Machine-learning estimates for real and hypothetical materials (not calculations)

amorphous Si33In63S4 was studied in ML-r2SCAN+rVV10 (remark: a learned potential made the glass), where its modulus of elasticity equals 50.3 GPa.

a-Nb35Se44S21 was studied in ML-r2SCAN+rVV10 (remark: a learned potential made the glass), where its modulus of elasticity equals 45.5 GPa.

Within ML-DFT-r2SCAN, amorphous Co72Hf16B12 alloy (remark: a learned potential made the glass; the modulus is about 15% above a fully relaxed glass's) is found to have a modulus of elasticity of 155 GPa.

Within ML-r2SCAN+rVV10, amorphous Zn58W32Sb10 oxide (remark: a learned potential made the glass) is found to have a modulus of elasticity of 63 GPa.

Within ML-r2SCAN+rVV10, amorphous B66Zr22Si12 oxynitride with 46% N (remark: a learned potential made the glass) is found to have a modulus of elasticity of 95 GPa.

a-Ag37Si63 was studied in ML-r2SCAN+rVV10 (remark: a learned potential made the glass), where its modulus of elasticity equals 79 GPa.

amorphous Fe74B17W9 was studied in ML-DFT-r2SCAN (remark: a learned potential made the glass; the modulus is about 15% above a fully relaxed glass's), where its modulus of elasticity equals 174 GPa.

amorphous Te39Hf27N21Ga13 oxide was studied in ML-r2SCAN+rVV10 (remark: a learned potential made the glass), where its modulus of elasticity equals 64 GPa.

Within ML-r2SCAN+rVV10, a-As33Sb29Te38 (remark: a learned potential made the glass) is found to have a modulus of elasticity of 23.7 GPa.

Within ML-r2SCAN+rVV10, a-In13Te10S77 (remark: a learned potential made the glass) is found to have a modulus of elasticity of 18.2 GPa.

Within ML-r2SCAN+rVV10, amorphous In70Hf15Ni8Si7 oxide (remark: a learned potential made the glass) is found to have a modulus of elasticity of 109 GPa.

amorphous Te62Al25P13 oxide was studied in ML-r2SCAN+rVV10 (remark: a learned potential made the glass), where its modulus of elasticity equals 52.0 GPa.